Calculated results with some random noise added

{"formula": "HfSiO4", "sg": "I41/amd", "case": "vacancy of O next to a vacancy of O", "xc": "approximate DFT-HSE06", "(1+/0) defect level above the top of the valence band [eV]": 4.01}
{"formula": "2H-WSe2", "sg": "P63/mmc", "case": "nearest-neighbor Nb_{W}–V_{W} pair", "xc": "approximate DFT-HSE06", "(2-/3-) defect level above the top of the valence band [eV]": 1.75}
{"formula": "monoclinic ZrO2", "case": "nearest-neighbor Cl_{O}–Nb_{Zr} pair", "xc": "approximate DFT-HSE06", "(1-/2-) defect level above the top of the valence band [eV]": 5}
{"formula": "CuAu-I ordered InGaAs2", "sg": "P-4m2", "case": "Te on As's site next to a vacancy of In, an ordered alloy", "xc": "approximate DFT-HSE06", "(0/1-) defect level above the top of the valence band [eV]": 0.22}
{"formula": "wurtzite GaN", "case": "nearest-neighbor C_{Ga}–In_{Ga} pair", "xc": "approximate DFT-HSE06", "(1+/0) defect level above the top of the valence band [eV]": 2.42}
{"formula": "hexagonal BN", "case": "nearest-neighbor B_{N}–O_{N} pair", "xc": "approximate DFT-HSE06", "(1+/0) defect level above the top of the valence band [eV]": 2.31}
{"formula": "β-Ga2O3", "sg": "C2/m", "case": "nearest-neighbor S_{O}–S_{O} pair", "xc": "approximate DFT-HSE06", "(2+/0) defect level above the top of the valence band [eV]": 2.09}
{"formula": "3C-SiC", "sg": "F-43m", "case": "vanadium (V, which isn't a vacancy) on Si's site", "xc": "approximate DFT-HSE06", "(0/1-) defect level above the top of the valence band [eV]": 2.19}
{"formula": "baddeleyite-type HfO2", "case": "nearest-neighbor Al_{Hf}–Nb_{Hf} pair", "xc": "approximate DFT-HSE06", "(0/1-) defect level above the top of the valence band [eV]": 4.04}
{"formula": "B3 AlAs", "case": "nearest-neighbor V_{As}–H_{i} pair", "xc": "approximate DFT-HSE06", "(2+/0) defect level above the top of the valence band [eV]": 1.27}
{"formula": "bixbyite Y2O3", "case": "nearest-neighbor H_{i}–H_{i} pair", "xc": "approximate DFT-HSE06", "(0/2-) defect level above the top of the valence band [eV]": 4.05}
{"formula": "diamond cubic Si", "case": "nearest-neighbor Se_{Si}–Zn_{Si} pair", "xc": "approximate DFT-HSE06", "remark": "at or just beyond a band edge in HSE06", "(0/1-) defect level above the top of the valence band [eV]": 1.52}
{"formula": "α-Al2O3", "case": "nearest-neighbor Ca_{Al}–Si_{Al} pair", "xc": "approximate DFT-HSE06", "(0/2-) defect level above the top of the valence band [eV]": 7.57}
{"formula": "HfZrO4", "sg": "Pc", "case": "nearest-neighbor C_{O}–Mg_{Hf} pair, alloy with ordered site occupancy", "xc": "approximate DFT-HSE06", "(1-/2-) defect level above the top of the valence band [eV]": 3.76}